Estimates for ideal, clean interfaces

Formula & Method & W_sep [J m-2] \\
\hline
Fm3̄m Pb (111)/Pnma CoB (001) stack & ML-estimated r2SCAN+rVV10 & 2.4 \\
Pm3̄m MgAg (110)/P6/mmm ThIr₅ (0001) stack & ML-estimated r2SCAN+rVV10 & 3.84 \\